Estimates for ideal, clean interfaces

{"formula": "Hf3Al3C5(0001) on PdAs2(111)", "xc": "estimated r2SCAN+rVV10", "work of separation [J/m²]": 2.8}
{"formula": "SrNiF6(11-20) on BeO(11-20)", "xc": "estimated r2SCAN+rVV10", "work of separation [J/m²]": 0.78}
{"formula": "Mo2GaC(0001) on B6P(0001)", "xc": "estimated r2SCAN+rVV10", "remark": "this method failed a lab check: work of separation", "work of separation [J/m²]": 4.91}
{"formula": "Tc(0001) on MoC(11-20)", "xc": "estimated r2SCAN+rVV10", "work of separation [J/m²]": 4.91}
{"formula": "hexagonal GaN(11-20) on La2Pd2O5(100)", "xc": "estimated r2SCAN+rVV10", "work of separation [J/m²]": 1.44}
{"formula": "CrB4(101) on MoP(0001)", "xc": "estimated r2SCAN+rVV10", "work of separation [J/m²]": 5.06}
{"formula": "CoGa3(001) on TiNiSn(110)", "xc": "estimated r2SCAN+rVV10", "remark": "this method failed a lab check: work of separation", "work of separation [J/m²]": 2.9}
{"formula": "Yb3Si5(10-11) on As2Te3(201)", "xc": "estimated r2SCAN+rVV10", "remark": "this method failed a lab check: work of separation", "work of separation [J/m²]": 1.15}
{"formula": "BaSnF6(01-12) on NaF(100)", "xc": "estimated r2SCAN+rVV10", "work of separation [J/m²]": 0.33}
{"formula": "Cu2ZnGeSe4(001) on cubic LaAlO3(110)", "xc": "estimated r2SCAN+rVV10", "work of separation [J/m²]": 0.72}
{"formula": "Ti3O(10-10) on Co2MnGe(111)", "xc": "estimated r2SCAN+rVV10", "work of separation [J/m²]": 4.53}
{"formula": "LiPb(01-12) on CdZnTe2(112) [zincblende (110)]", "xc": "estimated r2SCAN+rVV10", "remark": "this method failed a lab check: work of separation", "work of separation [J/m²]": 0.57}
{"formula": "Sc(0001)/C(001) (diamond structure)", "xc": "estimated r2SCAN+rVV10", "remark": "this method failed its lab check", "work of separation [J/m²]": 4.77}
{"formula": "Pt(111) on CuAu(110)", "xc": "estimated r2SCAN+rVV10", "work of separation [J/m²]": 3.51}
{"formula": "AuSn(10-11) on Cu(100)", "xc": "estimated r2SCAN+rVV10", "work of separation [J/m²]": 2.31}
{"formula": "Nb(100) on HfSiO4(100)", "xc": "estimated r2SCAN+rVV10", "remark": "this method failed a lab check: work of separation", "work of separation [J/m²]": 1.5}
{"formula": "C2/m Al2O3(100) on P212121 KAs(001)", "xc": "estimated r2SCAN+rVV10", "work of separation [J/m²]": 0.37}
{"formula": "Cmcm CrB(111) on Cmc21 Cs2Se3(010)", "xc": "estimated r2SCAN+rVV10", "remark": "this method failed a lab check: work of separation", "work of separation [J/m²]": 1.04}
{"formula": "NiGe(101) on Li(110)", "xc": "estimated r2SCAN+rVV10", "work of separation [J/m²]": 2.13}
{"formula": "NbTe2(10-1) on MgAg(100)", "xc": "estimated r2SCAN+rVV10", "work of separation [J/m²]": 0.86}
{"formula": "β-MoTe2(001) on TaC(100)", "xc": "estimated r2SCAN+rVV10", "work of separation [J/m²]": 0.96}
{"formula": "ZrRh3(100) on Hf3Ge(100)", "xc": "estimated r2SCAN+rVV10", "work of separation [J/m²]": 5.29}
{"formula": "Gd2BiO2(001) on TiSi2(111) (Fddd)", "xc": "estimated r2SCAN+rVV10", "work of separation [J/m²]": 2.22}
{"formula": "Nb2C(100) on Ni3C(01-12)", "xc": "estimated r2SCAN+rVV10", "work of separation [J/m²]": 4.52}